Surrogate-model predictions for real and hypothetical materials (not calculations)

Formula  Space group  Theory  Absolute value of the hydrostatic piezoelectric modulus d_h [pC/N]
SrMgBiGaO5  #5  ML-r2SCAN+U and HSE06  7.93